Surrogate-model predictions

Pnma PtGe(011) on Fm-3m Co2MnAl(111) was studied in ML-predicted r²SCAN+rVV10, where its work of separation per unit area equals 3.27 J/m^2.
WB(001) [I4_1/amd]/BeSe(100) [F-43m] was studied in ML-predicted r²SCAN+rVV10 (remark: this method failed a lab check: work of separation), where its work of separation per unit area equals 1.26 J/m^2.